Estimates for ideal, clean interfaces

According to ML-estimated r2SCAN+rVV10, a cubic TmAu(110)/cubic BeSe(110) junction (remark: this method failed a lab check: work of separation) has an ideal work of separation (W_sep) of 1.37 J/m^2. According to ML-estimated r2SCAN+rVV10, a cubic CoAl(111)/face-centered cubic Rh(111) junction has an ideal work of separation (W_sep) of 4.68 J/m^2. According to ML-estimated r2SCAN+rVV10, Pm-3n Cr3Si(110) on P6/mmm TaB2(10-12) has an ideal work of separation (W_sep) of 5.38 J/m^2. According to ML-estimated r2SCAN+rVV10, a tetragonal ZrAl3(001)/hexagonal TaS2(0001) junction has an ideal work of separation (W_sep) of 1.62 J/m^2. According to ML-estimated r2SCAN+rVV10, a hexagonal BeO(0001)A/high-temperature hexagonal BaAl2O4(0001) junction has an ideal work of separation (W_sep) of 3.27 J/m^2. According to ML-estimated r2SCAN+rVV10, a hexagonal LaGa2(10-11)/β-Co(111) junction has an ideal work of separation (W_sep) of 2.84 J/m^2. At the ML-estimated r2SCAN+rVV10 level, P63/m Nb3Te4(10-10) on Pm-3m K3OI(100) (remark: this method failed a lab check: work of separation) shows an ideal work of separation (W_sep) of 1.25 J/m^2. At the ML-estimated r2SCAN+rVV10 level, Na(110) on LaOCl(001) (matlockite structure) (remark: this method failed a lab check: a work of adhesion's change between two substrates) shows a separation work of 0.3 J/m^2. At the ML-estimated r2SCAN+rVV10 level, a hexagonal MgB2(10-11)/rock-salt ThGe(100) junction shows an ideal work of separation (W_sep) of 1.95 J/m^2. According to ML-estimated r2SCAN+rVV10, an orthorhombic Nb3B4(001)/A15 Nb3Te(110) junction has an ideal work of separation (W_sep) of 4.95 J/m^2. According to ML-estimated r2SCAN+rVV10, an orthorhombic SrSn(010)/monoclinic Ni3Sn4(20-1) junction has an ideal work of separation (W_sep) of 1.2 J/m^2. According to ML-estimated r2SCAN+rVV10, a hexagonal WC(11-20)/hexagonal PtSb(10-10) junction has an ideal work of separation (W_sep) of 2.1 J/m^2.